Calculated results with some random noise added

[approximate HSE06] HfZrO4 (Pc), one N atom in place of a host O atom next to a single N atom replacing O, an ordered alloy: +1/-2 thermodynamic level below the CBM = 3.47 eV
[approximate HSE06] Cu2O (Pn-3m), Zn_Cu-Zn_Cu complex: ε(+1/0) − E_V = 0.65 eV
[approximate r2SCAN] zinc-blende ZnSe, diffusing F interstitials [-1]: diffusion barrier (in all three dimensions) = 1.46 eV
[approximate HSE06] cubic Y2O3 (Ia-3), nearest-neighbor pair of substitutional Ge on the Y sublattice and Ca at an Y site: thermodynamic +1/0 level above the valence band = 0.99 eV
[approximate r2SCAN] Sc2O3, +1 state of F substituting O and migrating via a O vacancy, bixbyite (remark: At the highest saddle the closed shell isn't the lowest electronic state): activation energy for migration (in all three dimensions) = 3.05 eV
[approximate HSE06] low quartz (SiO2), nearest-neighbor pair of an O interstitial and a Sn atom occupying a Si site: binding energy with the Fermi level at the conduction band's bottom = -0.49 eV
[approximate HSE06] zircon, ZrSiO4, P-on-Si substitution with substitutional La on the Zr site as its nearest neighbour: energy of the 0/-2 transition above the valence band top = 5.59 eV
[approximate HSE06] alpha-Al2O3, Mg_Al substitution next to silicon in place of one aluminum atom: ε(0/-2) referenced to the valence band edge = 7.72 eV
[approximate HSE06] wurtzite AlN (P63mc), C substituting for N paired with a Zr atom occupying an Al site (remark: C_N–Zr_Al(+4) may not be converged): pair binding energy at total charge +4 = -0.25 eV
[approximate HSE06] zinc-blende CdTe (F-43m), I on the Te sublattice directly beside an empty Cd lattice site: pair binding energy (I_Te(+1) + v_Cd(0) → I_Te–v_Cd(+1)) = -0.02 eV
[approximate HSE06] 4H-SiC (P63mc), O interstitial beside a Si vacancy (remark: v_Si–O_i can rearrange into a lower defect; v_Si can rearrange into a lower defect): defect-pair binding energy for v_Si(0) + O_i(+1) → v_Si–O_i(+1) = 3.3 eV
[approximate HSE06] zinc-blende GaP, N_P-Zn_Ga complex: neutral complex dissociation energy = 0.29 eV